Machine-learning estimates, not calculations

ML-hybrid DFT (HSE06) predicts that a pair made of Nb on the Si site and Al on the Si site (NbSi–AlSi) in quartz (SiO₂) (No. 154) has a binding energy (positive if they attract) (Fermi level at the valence band's top) of 0.14 eV.
ML-DFT (r2SCAN) gives vacancy-assisted diffusion of substitutional Sn on C sites in 4H-SiC (2- charge state) a migration barrier of 5.13 eV.
ML-hybrid DFT (HSE06) gives a pair made of an In monovacancy and Na on the Ga site (VIn–NaGa) in InGaZnO₄ (No. 10) (atomically ordered alloy) (remark: shallow levels aren't counted) a transition level above valence band (0/-1) of 1.14 eV.
ML-DFT (r2SCAN) gives diffusion of interstitial Ta in diamond-cubic Ge (neutral charge state) a migration barrier of 1.78 eV.
estimated hybrid DFT (HSE06) gives a pair made of Te on the O site and Na on the Sn site (TeO–NaSn) in alpha-SnO a binding energy (positive if they attract) (Fermi level at the valence band's top) of 0.9 eV.
estimated hybrid DFT (HSE06) predicts that a pair made of S on the N site and La on the Ga site (SN–LaGa) in wurtzite GaN (No. 186) has a binding energy (positive if they attract) (La_Ga(0) + S_N(+1) → La_Ga–S_N(+1)) of -0.11 eV.
ML-estimated hybrid DFT (HSE06) gives La on Ga's site next to Mn on Ga's site in zinc-blende GaAs (F-43m) (remark: shallow levels aren't counted) a transition level above valence band (0/-1) of 0.45 eV.
ML-estimated hybrid DFT (HSE06) predicts that a pair made of Fe in an interstitial position and Cu on the Ga site (Feᵢ–Cu_Ga) in monoclinic Ga₂O₃ has a binding energy (positive if they attract) (Cu_Ga(0) + Fe_i(+2) → Cu_Ga–Fe_i(+2)) of 0.7 eV.
ML-predicted hybrid DFT (HSE06) predicts that a pair made of Cl in an interstitial position and In at a substitutional site (Clᵢ–In_Si) in diamond cubic Si has a binding energy (positive if they attract) (between neutral defects) of 1.66 eV.
estimated hybrid DFT (HSE06) predicts that a pair made of Fe on the Hf site and Ca on the Hf site (FeHf–CaHf) in baddeleyite-type HfO₂ (remark: shallow levels aren't counted) has a transition level above valence band (+1/0) of 0.54 eV.
ML-predicted hybrid DFT (HSE06) gives Sb migration by the interstitial mechanism in ZnTe (F-43m) (zinc-blende, charge -1) a migration barrier of 0.73 eV.
ML-hybrid DFT (HSE06) predicts that a pair made of Cr in an interstitial position and Be in an interstitial position (Crᵢ–Beᵢ) in fluorite CeO₂ has a binding energy (positive if they attract) (Be_i(+2) + Cr_i(+4) → Be_i–Cr_i(+6)) of -0.7 eV.
estimated hybrid DFT (HSE06) gives a pair made of S on the O site and Na on the Mg site (SO–NaMg) in periclase (MgO) a binding energy (positive if they attract) (Na_Mg(-1) + S_O(0) → Na_Mg–S_O(-1)) of 0.05 eV.
ML-hybrid DFT (HSE06) gives a pair made of Li in an interstitial position and H in an interstitial position (Liᵢ–Hᵢ) in corundum (Al₂O₃) a binding energy (positive if they attract) (H_i(-1) + Li_i(-1) → H_i–Li_i(-2)) of 0.26 eV.
ML-predicted DFT (r2SCAN) predicts that diffusion of interstitial Ba in rutile TiO₂ (2+ charge state) has a migration barrier of 1.7 eV.
ML-predicted DFT (r2SCAN) predicts that diffusion of interstitial C in rutile SnO₂ (2+ charge state) has a migration barrier of 1.25 eV.
estimated hybrid DFT (HSE06) gives a pair made of Be in an interstitial position and Re on the W site (Beᵢ–Re_W) in tungstenite (WS₂) (No. 194) a binding energy (positive if they attract) (Fermi level at the conduction band's bottom) of 0.33 eV.
estimated hybrid DFT (HSE06) gives a pair made of interstitial Zr and Al on the Zr site (Zrᵢ–Al_Zr) in monoclinic ZrO₂ a binding energy (positive if they attract) (Al_Zr(-1) + Zr_i(0) → Al_Zr–Zr_i(-1)) of 1.01 eV.
ML-estimated hybrid DFT (HSE06) gives a pair made of Cl on the N site and B on the Si site (ClN–BSi) in Si₂N₂O (No. 36) a binding energy (positive if they attract) (Fermi level at mid-gap) of 3.18 eV.
estimated hybrid DFT (HSE06) gives F on N's site next to Sn on B's site in h-BN (P63/mmc) a binding energy (positive if they attract) (F_N(-1) + Sn_B(-1) → F_N–Sn_B(-2)) of 3.04 eV.
ML-estimated hybrid DFT (HSE06) gives Cr migration by the interstitial mechanism in AlN (P63mc) (wurtzite, charge +2) a migration barrier of 2.43 eV.
ML-hybrid DFT (HSE06) gives Sn on Si's site next to Sn on Si's site in β-Si3N4 (P63/m) a binding energy (positive if they attract) (Sn_Si(-2) + Sn_Si(0) → Sn_Si–Sn_Si(-2)) of 0.15 eV.
surrogate hybrid DFT (HSE06) gives a pair made of interstitial Sb and O on the Sb site (Sbᵢ–O_Sb) in GaSb-I a binding energy (positive if they attract) (O_Sb(0) + Sb_i(0) → O_Sb–Sb_i(0)) of 1.54 eV.
ML-predicted hybrid DFT (HSE06) gives a pair made of Mo on the In site and Lu on the In site (MoIn–LuIn) in bixbyite In₂O₃ a binding energy (positive if they attract) (Lu_In(0) + Mo_In(+3) → Lu_In–Mo_In(+3)) of 0.09 eV.
ML-hybrid DFT (HSE06) gives Sc on Zr's site next to Y on Hf's site in HfZrO4 (Pc) (an ordered alloy) a binding energy (positive if they attract) (Sc_Zr(+1) + Y_Hf(0) → Sc_Zr–Y_Hf(+1)) of 0.91 eV.
ML-predicted hybrid DFT (HSE06) gives a pair made of N at a substitutional site and In at a substitutional site (NC–InC) in C (No. 227) (remark: shallow levels aren't counted) a transition level below conduction band (0/-1) of 0.58 eV.
ML-predicted hybrid DFT (HSE06) predicts that a pair made of Sr on the Ge site and Ca on the Ge site (SrGe–CaGe) in rutile GeO₂ has a binding energy (positive if they attract) (Fermi level at mid-gap) of -0.25 eV.
ML-predicted DFT (r2SCAN) predicts that diffusion of interstitial Se in zinc blende ZnS (2+ charge state) has a migration barrier of 0.94 eV.